| crystal | space group | case | method | energy of formation [eV] |
|---|---|---|---|---|
| hexagonal Zr2B2N | P-6m2, #187 | neutral N vacancy, nitrogen-rich environment | ML-r²SCAN | 3.80 |